We note that Li3Ge2H6O10 has an ML-estimated compression modulus of 37.0 GPa.

We note that Fe6Sr7Se21 has an ML-estimated compression modulus of 79 GPa.

We note that Bi0.57Te0.43 has an ML-estimated compression modulus of 40.3 GPa.

We note that VB4 has an ML-estimated compression modulus of 215 GPa.

We note that SnSiO3 has an ML-estimated compression modulus of 24.3 GPa.

We note that K1.04Li0.96MgC2O6 has an ML-estimated compression modulus of 52 GPa.

We note that EuGe3Ru has an ML-estimated compression modulus of 83 GPa.

We note that Mn3Cu0.09Ge0.91N0.86 has an ML-estimated compression modulus of 139 GPa.